Surrogate-model predictions

We ran ML-predicted HSE06 on As on Hf's site next to Mo on Hf's site in monoclinic HfO2 (P21/c) (remark: shallow levels aren't counted) and found that its thermodynamic charge transition level (+3/+2) from the valence band is 2.53 eV. When the V_B defect in the first coordination shell of a single N interstitial in c-BN is calculated with ML-predicted HSE06 (remark: shallow levels aren't counted), the transition level above valence band (+2/+1) is 1.14 eV. When the H_C-P_Si pair in 3C-SiC is calculated with ML-estimated HSE06 (remark: shallow levels aren't counted), the location of ε(+1/0) above the valence band edge is 0.58 eV. When a magnesium atom occupying a silicon site next to a nitrogen atom at an interstitial site in α-quartz SiO2 is calculated with ML-predicted HSE06 (remark: shallow levels aren't counted), the position of the +2/+1 level above the VBM is 0.56 eV. We ran surrogate HSE06 on interstitial C next to interstitial H in wurtzite GaN (remark: shallow levels aren't counted) and found that its +3/+1 ionization level above the VBM is 0.49 eV. We ran ML-predicted HSE06 on the Sn_Al-H_i pair in w-AlN (remark: shallow levels aren't counted) and found that its +2/0 charge-state transition energy above the VBM is 2.44 eV. We ran ML-estimated HSE06 on the nearest-neighbour pair of the Zn_Si substitutional defect and H at an interstitial site in beta-Si3N4 (remark: shallow levels aren't counted) and found that its thermodynamic -1/-3 level above the valence band is 4.8 eV. When Sb on Si's site next to Zn on Si's site in c-Si is calculated with ML-estimated HSE06 (remark: shallow levels aren't counted), the thermodynamic charge transition level (0/-1) from the valence band is 0.29 eV. When a complex of N replacing an O atom and a V_Zr vacancy in monoclinic ZrO2 (P21/c) is calculated with ML-estimated HSE06 (remark: shallow levels aren't counted), the transition level above valence band (+4/+3) is 0.42 eV. We ran ML-predicted HSE06 on the Mg_Ca substitutional defect next to a single Si atom replacing Ca in CaF2 (Fm-3m) (remark: shallow levels aren't counted) and found that its energy of the +3/+2 transition above the valence band top is 0.44 eV. We ran estimated HSE06 on the Y_In-N_i complex in bixbyite In2O3 (remark: shallow levels aren't counted) and found that its +2/+1 charge-state transition energy above the VBM is 1.29 eV. We ran ML-predicted HSE06 on a complex of B in place of one Ge atom and substitutional Pd on the Ge sublattice in Ge-I (remark: shallow levels aren't counted) and found that its ε(0/-1) − E_V is 0.27 eV.